{"compound": "C8H5MnKO5", "space_group": "C2/c", "method": "ML-r2SCAN+rVV10", "mean electron mass [electron masses]": 7}
{"compound": "Ca3Eu3B4S12", "space_group": "Fddd", "method": "ML-r²SCAN", "mean electron mass [electron masses]": 1.0}